# ML estimates (not calculations)

- ZrNi3(10-11)/Zr(0001): ML-r2SCAN+rVV10 (remark: this method failed a lab check) W_sep 4.57 J/m^2